ML-HSE06 gives the Vac_F defect in Re₃Ba₅O₁₅F (P6₃cm) (remark: further charges may be stable) a (0/1+) CTL above the VBM of 3.6 eV.